{"formula": "BaCO3 (barium carbonate)", "sg": "Pnma", "case": "holmium atom occupying a barium lattice site (HoBa), growth conditions giving the lowest defect formation energy", "xc": "ML-r²SCAN with HSE06 band edges", "remark": "further charges may be stable", "formation energy with Fermi level in mid gap [eV]": 0.8}
{"formula": "Bi2Se3 (bismuth triselenide)", "sg": "C2/m", "case": "arsenic atom occupying a selenium lattice site (AsSe), growth conditions giving the lowest defect formation energy", "xc": "ML-r²SCAN+rVV10 with HSE06 band edges", "remark": "further charges may be stable", "formation energy with Fermi level in mid gap [eV]": 0.8}
{"formula": "BeCdS2", "sg": "Pna2_1", "case": "cadmium on the beryllium site (CdBe), growth conditions giving the lowest defect formation energy", "xc": "ML-r²SCAN with HSE06 band edges", "remark": "further charges may be stable", "formation energy with Fermi level in mid gap [eV]": 0.4}
{"formula": "Cu3OPSe3", "sg": "Cm", "case": "nitrogen atom occupying a phosphorus lattice site (NP)", "xc": "an ML model of the study of a defect (r²SCAN, against HSE06's band edges)", "remark": "further charges may be stable", "defect's formation energy in mid-gap, under the growth that favours it [eV]": 3.5}
{"formula": "BaO4Sr3", "sg": "Cmmm", "case": "nitrogen atom occupying an oxygen lattice site (NO), growth conditions giving the lowest defect formation energy", "xc": "ML-r²SCAN with HSE06 band edges", "remark": "further charges may be stable", "formation energy with Fermi level in mid gap [eV]": 1.1}
{"formula": "EuVO4", "sg": "I41/amd", "case": "Sn on V's site, in the growth that favours it most", "xc": "ML-r²SCAN with HSE06 band edges", "remark": "further charges may be stable", "formation energy with Fermi level in mid gap [eV]": 2.2}
{"formula": "PbO (lead monoxide)", "sg": "Cmcm", "case": "missing lead atom (VPb), growth conditions giving the lowest defect formation energy", "xc": "ML-r²SCAN+rVV10 with HSE06 band edges", "remark": "further charges may be stable", "formation energy with Fermi level in mid gap [eV]": 1.5}
{"formula": "AgAlSeTe", "sg": "I2_12_12_1", "case": "copper atom occupying a selenium lattice site (CuSe), growth conditions giving the lowest defect formation energy", "xc": "ML-r²SCAN+rVV10 with HSE06 band edges", "remark": "further charges may be stable", "formation energy with Fermi level in mid gap [eV]": 2.0}